Estimated by a model fitted to DFT

Q: What does surrogate r2SCAN+rVV10 give for the Pmmn Ag3Sn(001)/Fm-3m HoTe(100) interface?
A: The ideal work of separation (W_sep) is 1.17 J m-2.

Task: estimate the surrogate r2SCAN+rVV10 result for P63/mmc Os(0001) on Pm-3m BaNbO3(111).
Answer: ideal work of separation (W_sep) 3.62 J m-2

Task: estimate the surrogate r2SCAN+rVV10 result for the Fm-3m NaBr(110)/R-3m KSmS2(10-14) interface.
Answer: ideal work of separation (W_sep) 0.44 J m-2

Q: What does surrogate r2SCAN+rVV10 give for the I4/mcm TlInSe2(100)/R-3m TlErS2(0001) interface?
A: The ideal work of separation (W_sep) is 0.2 J m-2.

Task: estimate the surrogate r2SCAN+rVV10 result for Fm-3m Ir(100) on P21/c Pd7Se2(100).
Answer: ideal work of separation (W_sep) 3.81 J m-2

Q: What does surrogate r2SCAN+rVV10 give for Pm-3m HoRh(111) on Pm-3m ZrRh3(111)?
A: The ideal work of separation (W_sep) is 3.6 J m-2.

Task: estimate the surrogate r2SCAN+rVV10 result for the I4_1/amd WB(001)/I4/mcm Hf2Si(001) interface.
Answer: ideal work of separation (W_sep) 4.73 J m-2

Task: estimate the surrogate r2SCAN+rVV10 result for Pm-3m ZrRh3(110) on I4/mcm Ir3Si(110).
Answer: ideal work of separation (W_sep) 4.84 J m-2

Q: What does surrogate r2SCAN+rVV10 give for the I4/mmm TiGa3(112)/P-43m Cu3TaTe4(100) interface (remark: this method failed a lab check: work of separation)?
A: The ideal work of separation (W_sep) is 0.9 J m-2.

Task: estimate the surrogate r2SCAN+rVV10 result for Pm-3m Pd3Sn(100) on Cmcm SrSn(111).
Answer: ideal work of separation (W_sep) 2.5 J m-2

Q: What does surrogate r2SCAN+rVV10 give for Pnma Sr3GeO(100) on R-3c AlF3(10-14)?
A: The ideal work of separation (W_sep) is 1 J m-2.

Task: estimate the surrogate r2SCAN+rVV10 result for the P-6m2 WC(10-11)/Fm-3m Co(111) interface.
Answer: ideal work of separation (W_sep) 4.6 J m-2

Task: estimate the surrogate r2SCAN+rVV10 result for the P6/mmm MgB2(10-10)/Cmc2_1 Zn2PN3(100) interface (remark: this method failed a lab check: work of separation).
Answer: ideal work of separation (W_sep) 2.58 J m-2

Task: estimate the surrogate r2SCAN+rVV10 result for P-62m Pt2Ge(10-10) on P21212 Pd7Se4(010).
Answer: ideal work of separation (W_sep) 2.65 J m-2

Q: What does surrogate r2SCAN+rVV10 give for the P6_3/mmc MoS2(0001)/R-3m Al4C3(0001) interface?
A: The ideal work of separation (W_sep) is 0.66 J m-2.

Q: What does surrogate r2SCAN+rVV10 give for P6/mmm ThIr5(0001) on Fm-3m Ir(100)?
A: The ideal work of separation (W_sep) is 5.75 J m-2.

Q: What does surrogate r2SCAN+rVV10 give for the I4/mmm Li2CN2(101)/Cmcm CaPtO3(010) interface?
A: The ideal work of separation (W_sep) is 1.52 J m-2.

Task: estimate the surrogate r2SCAN+rVV10 result for the R-3m RbSmO2(0001)/P2_1/m V2O5(001) interface.
Answer: ideal work of separation (W_sep) 1.18 J m-2

Q: What does surrogate r2SCAN+rVV10 give for the Fd-3m MgCu2(111)/Fm-3m ErAs(100) interface?
A: The ideal work of separation (W_sep) is 1.96 J m-2.

Q: What does surrogate r2SCAN+rVV10 give for the Fd-3m NdPt2(110)/Fd-3m YIr2(100) interface?
A: The ideal work of separation (W_sep) is 3.68 J m-2.

Task: estimate the surrogate r2SCAN+rVV10 result for the R-3m Ti8C5(01-12)/Fd-3m YPt2(100) interface.
Answer: ideal work of separation (W_sep) 3.05 J m-2

Task: estimate the surrogate r2SCAN+rVV10 result for the P4/mbm RbAlF4(001)/Pca2_1 ZrO2(100) interface.
Answer: ideal work of separation (W_sep) 0.15 J m-2

Q: What does surrogate r2SCAN+rVV10 give for P63/mcm Ta5N6(0001) on I4/mmm SrGa4(112)?
A: The ideal work of separation (W_sep) is 2.14 J m-2.

Q: What does surrogate r2SCAN+rVV10 give for the P6_3/mmc Tl(0001)/Pnma TiB(101) interface?
A: The ideal work of separation (W_sep) is 2.24 J m-2.

Task: estimate the surrogate r2SCAN+rVV10 result for the Pmmn Ag3Sn(001)/Pm-3m MgPd(110) interface.
Answer: ideal work of separation (W_sep) 1.88 J m-2

Q: What does surrogate r2SCAN+rVV10 give for the P6_3/mmc Tl(0001)/P-6m2 TaN(10-11) interface?
A: The ideal work of separation (W_sep) is 2.17 J m-2.

Q: What does surrogate r2SCAN+rVV10 give for the R-3m SrCN2(01-12)/P4_12_12 SiO2(100) interface?
A: The ideal work of separation (W_sep) is 2.16 J m-2.

Q: What does surrogate r2SCAN+rVV10 give for the I4_1/amd YSi2(001)/Imma Zn2SnO4(001) [spinel (100)] interface (remark: this method failed a lab check: work of separation)?
A: The ideal work of separation (W_sep) is 1.84 J m-2.

Q: What does surrogate r2SCAN+rVV10 give for the Fd-3m LaPt2(111)/P6_3/mmc Ti3Al(0001) interface?
A: The ideal work of separation (W_sep) is 3.39 J m-2.

Task: estimate the surrogate r2SCAN+rVV10 result for the Fm-3m PtIn2(111)/Fm-3m K2Pt(111) interface (remark: this method failed a lab check: work of separation).
Answer: ideal work of separation (W_sep) 0.85 J m-2

Task: estimate the surrogate r2SCAN+rVV10 result for the Pm-3m HfRu(110)/P6_3/mmc VP(10-10) interface.
Answer: ideal work of separation (W_sep) 3.52 J m-2

Q: What does surrogate r2SCAN+rVV10 give for the Cmcm InBr(110)/P-4m2 CdZnTe2(100) [zincblende (110)] interface?
A: The ideal work of separation (W_sep) is 0.59 J m-2.